Zr3Ga2 on ZnO(10-10)
functional: ML-r2SCAN meta-GGA
interface energy: -2.4 J m-2

NbCr2 on 4H-SiC(000-1)
functional: ML-r2SCAN meta-GGA
interface energy: 1.8 J m-2

Tb on AlGaN2(0001)
functional: ML-r2SCAN meta-GGA
interface energy: -1.8 J m-2

Au3Cu/AlN(0001) Schottky contact
functional: ML-r2SCAN meta-GGA
interface energy: 1.8 J m-2